Machine-learning estimates for known or invented materials:

With ML-r²SCAN+rVV10, we obtain for TlCl(110) [Pm-3m] on a Ga2O3(100) [C2/m] substrate (remark: this method failed a lab check) an interfacial work of separation of 0.46 J/m².